formula & symmetry & theory & bulk-to-shear modulus ratio \\
\hline
Hf2WGa2 & P4/mbm & ML-r²SCAN & 1.60 \\
Na4Ac4MgNb2O14 & Cmc2_1 & ML-r²SCAN & 1.97 \\
Ba2Pd4AsP3 & P-4m2 & ML-r²SCAN & 2.38 \\
Y2HfIn6 & P6/mmm & ML-r²SCAN & 2.15 \\
CaSbO2At & Cmcm & ML-r²SCAN & 1.85 \\
rubidium ozonide & P2_1/c & ML-r²SCAN+U & 2.15 \\
Nb5V2Te14 & P-6m2 & ML-r²SCAN+rVV10 & 1.60 \\
MgH11C11S2N13 & Amm2 & ML-r²SCAN+rVV10 & 2.33 \\
C18H10Cl2O2 & Cm & ML-r²SCAN+rVV10 & 2.47 \\
Nb4WSi & P4/mcc & ML-r²SCAN & 2.16 \\
Ti2Au2BN & P-3m1 & ML-r²SCAN & 2.63 \\
Li2InGaSi4Se12 & P-1 & ML-r²SCAN+rVV10 & 1.79 \\
Sm10Nb3Si12Ru4Rh3 & R3m & ML-r²SCAN & 1.97 \\
SrB2C2 & I4/mcm & ML-r²SCAN & 1.34 \\
Sc2Mn3Al & P6_3/mmc & ML-r²SCAN & 1.137 \\
Y2V5B4 & Fmmm & ML-r²SCAN & 1.71 \\
Ag2S3O6 & C2/c & ML-r²SCAN+rVV10 & 3.60 \\
SrNiHg2Pt2O8 & P4 & ML-r²SCAN+U & 3.47 \\
Mn3CuN & P-3m1 & ML-r²SCAN & 1.53 \\
NiRhPt4 & C2/m & ML-r²SCAN & 2.56 \\
Ta(CN2)N & P-6m2 & ML-r²SCAN+rVV10 & 3.24 \\
Zn2PO4 & Imma & ML-r²SCAN+U & 2.61 \\
Hf3Au4Sn4 & Cm & ML-r²SCAN & 2.47 \\
YPdCu4 & P-4n2 & ML-r²SCAN & 2.91 \\
YbRhIr & Pnma & ML-r²SCAN & 2.58 \\
NiGeAsO6 & P-31c & ML-r²SCAN+U & 1.94 \\
CaRhMg & Pnma & ML-r²SCAN & 2.21 \\
Zn3LuRu2O9 & P2_1/c & ML-r²SCAN & 2.43 \\
Y2Nb4Si2NiAu & Amm2 & ML-r²SCAN & 2.04 \\
RhCu2Mg & Fm-3m & ML-r²SCAN & 2.95 \\
RhCu2SnGe & P4/nmm & ML-r²SCAN & 2.98 \\
Pd6AlP & Pm-3 & ML-r²SCAN & 3.65 \\